Surrogate-model predictions

According to estimated HSE06, P on the O sublattice and F at an interstitial site on neighbouring sites in monoclinic HfO2 [P21/c] (remark: shallow levels aren't counted) has an energy of the +6/+4 transition above the valence band top of 1.2 eV.

According to ML-predicted HSE06, Ga replacing a C atom beside a B_C substitution in 4H-SiC (remark: shallow levels aren't counted) has a 0/-1 thermodynamic level (from VBM) of 1.4 eV.

At the surrogate HSE06 level, substitutional Ba on the Zr sublattice paired with a Sc atom occupying a Zr site in monoclinic ZrO2 [P21/c] (remark: shallow levels aren't counted) shows a transition level above valence band (-1/-3) of 2.02 eV.